a-SiO₂ covered by largely disordered PdY by ML-r²SCAN (remark: a learned potential made the glass; this method failed a lab check) → EWF 3.18 eV
C₁₃H₁₃FN₂OS (space group P-1) by ML-r2SCAN+rVV10 → ΔHf -0.15 eV atom⁻¹
ScPd₅Se (space group P4/mmm) by ML-r²SCAN (remark: without LO-TO splitting) → ω_max(Γ) 243 cm⁻¹
Li₆O(AsO₄)Cl (space group F-43m) by ML-r2SCAN+rVV10 → ΔHf -2.08 eV atom⁻¹